These calculated values have been blurred a little, so none is exact

When the carbon–carbon complex (C_O–C_O) in monoclinic Ga2O3 is calculated with approximate HSE06 (remark: C_O–C_O(+6) may not be converged; C_O–C_O(+4) may not be converged; the host may rearrange around C_O–C_O(+4); the host may rearrange around C_O–C_O(+6)), the (4+/6+) defect level above the top of the valence band is 0.56 eV. When the tantalum–sulfur complex (Ta_Hf–S_O) in baddeleyite-type HfO2 is calculated with approximate HSE06 (remark: some electrons of S_O–Ta_Hf(-2) may be the host's own; a level of S_O–Ta_Hf may be missing), the binding energy E_b (Fermi energy at the conduction band edge, energy released on pairing) is 0.21 eV.